Values estimated by a neural network for real and hypothetical materials (not calculations):

Calculations on Cu4GeO4 in No. 119 with ML-HSE06 yield a high-frequency dielectric constant ε_∞ of 4.91.
Calculations on KNaSeO4 in I-4 with ML-r2SCAN yield an electronic contribution to the dielectric constant from r2SCAN of 2.24.
With ML-r2SCAN, we obtain for Hf2TiNi4Sb4 in No. 121 a high-frequency dielectric constant ε_∞ of 18.5.
With ML-HSE06, we obtain for Cu2ZnSiSe2S2 in No. 42 a high-frequency dielectric constant ε_∞ of 6.60.